# Values estimated by a neural network for known or invented materials (not calculations)

Calculations on Ta0.65Ba0.2Te0.15O2.12 glass with ML-r2SCAN (remark: a learned potential made the glass) yield a dielectric constant κ (static) of 17.4. With ML-r2SCAN, we obtain for Ba0.42La0.4Hf0.18O1.38 glass (remark: a learned potential made the glass) a dielectric constant κ (static) of 19.8. Calculations on Zr0.79Nb0.21O2.1 glass with ML-r2SCAN (remark: a learned potential made the glass) yield a dielectric constant κ (static) of 24.2. Calculations on amorphous W52Pb48 oxide with ML-r2SCAN (remark: a learned potential made the glass) yield a dielectric constant κ (static) of 17.9. With ML-r2SCAN, we obtain for Li0.58Hf0.24Al0.18O1.04 glass (remark: a learned potential made the glass) a dielectric constant κ (static) of 11.6. Calculations on amorphous As85Zr15 oxynitride with 7% N with ML-r2SCAN (remark: a learned potential made the glass) yield a dielectric constant κ (static) of 10.4. Calculations on Ta0.66Ca0.34O1.99 glass with ML-r2SCAN (remark: a learned potential made the glass) yield a dielectric constant κ (static) of 16.3. With ML-r2SCAN, we obtain for amorphous Ta87P8Bi5 oxide (remark: a learned potential made the glass) a dielectric constant κ (static) of 17.8. With ML-r2SCAN, we obtain for amorphous Mg81Ba13B6 oxynitride with 8% N (remark: a learned potential made the glass) a dielectric constant κ (static) of 11.2. Calculations on amorphous Te90Ga10 oxide with ML-r2SCAN (remark: a learned potential made the glass) yield a dielectric constant κ (static) of 21.3. With ML-r2SCAN, we obtain for Si0.41Al0.37Zr0.19Y0.03O1.8 glass (remark: a learned potential made the glass) a dielectric constant κ (static) of 8.2. Calculations on amorphous Zn53In36Al11 oxide with ML-r2SCAN (remark: a learned potential made the glass) yield a dielectric constant κ (static) of 13.5. With ML-r2SCAN, we obtain for Ti0.52Te0.48Ox glass (remark: a learned potential made the glass) a dielectric constant κ (static) of 24.9. Calculations on amorphous P44Y31Si25 oxide with ML-r2SCAN (remark: a learned potential made the glass) yield a dielectric constant κ (static) of 7.35. Calculations on Nb0.68Hf0.16Ti0.16O2.34 glass with ML-r2SCAN (remark: a learned potential made the glass) yield a dielectric constant κ (static) of 23.2. Calculations on amorphous Te86Ti14 oxide with ML-r2SCAN (remark: a learned potential made the glass) yield a dielectric constant κ (static) of 24.3.